Please note that all values here are machine-learned estimates of the indicated method's results, not actual calculations or measurements. Some random noise has been added.

Note that the estimated HSE06 neutral-state binding energy for N on the O sublattice with interstitial Na as its nearest neighbour in ZrO2 is 3.3 eV.
What does estimated HSE06 give for the pair binding energy of the 1NN complex of a single Cu interstitial with P at a site normally held by O in polar orthorhombic HfO2 (remark: all defects neutral)? 3.80 eV.
Applied to interstitial vanadium at the interface of Hf3Si2 on Si(111) (remark: an idealized interface), estimated r2SCAN gives the interface segregation energy as -2.5 eV.
Estimated r2SCAN puts the segregation energy (negative when the best interface site is more stable than a site inside the semiconductor) for one Li atom in an interstitial position at the interface of Mo on Si(111) (remark: an idealized interface) at -0.40 eV.
For the Cl interstitial at the buried interface of MoN (rock salt)-covered Si(110) (remark: an idealized interface), the estimated r2SCAN interface segregation energy is about -2.50 eV.
Our estimated HSE06 estimate of the pair binding energy for the 1NN complex of the Na_i defect with the Hf_Ge substitutional defect in SiGe (remark: all defects neutral) is about 0.89 eV.
For a system consisting of O-ended delafossite-type PdCoO2(0001) covered first with 0.42 ML of O and then with Fe(110) (remark: not checked against measurements), the estimated r2SCAN relaxed interfacial work of separation is 0.9 J/m².
Estimated r2SCAN predicts the solute segregation energy (energy with the dopant at its preferred interface site less that with it in the semiconductor) for Se at a site normally held by Ge at the plane of contact between Al and Ge(001) (remark: an idealized interface) to be about -2.4 eV.
In estimated HSE06, the neutral complex binding energy associated with a complex of a single Ta interstitial and the Cr_i defect at nearest-neighbour separation in polar orthorhombic HfO2 is 1.2 eV.
Turning to Pd at an interstitial site at the interface of Ge(111) with an overlayer of Ca5Si3 (remark: an idealized interface), the estimated r2SCAN segregation energy (dopant energy at the best interface site minus that inside the semiconductor) amounts to -2.2 eV.
The pair binding strength (energy by which the neutral pair lies below its separate neutral constituents) for InGaAs2 containing Ba on the In sublattice and an empty As lattice site as nearest neighbours, according to estimated HSE06, is about 2.28 eV.
[estimated HSE06] The pairing energy (isolated neutral defects minus neutral pair, positive if bound) for an interstitial Sc atom paired with an extra Pd atom between lattice sites at nearest-neighbour distance in BAs is about 1.6 eV.
Our estimated r2SCAN estimate of the relaxed work of separation (impurity left on the energetically preferred surface) for the Mg(0001)/V-ended V3Si(001) (A15 structure) stack with 6.4 Si atoms per square nanometre between the layers (remark: not checked against measurements) is 1.8 J/m².
With exchange and correlation described by estimated HSE06, the neutral-state binding energy for rhombohedral LaAlO3 containing an extra Sc atom between lattice sites and the vanadium-on-Al substitution as nearest neighbours is 1.4 eV.
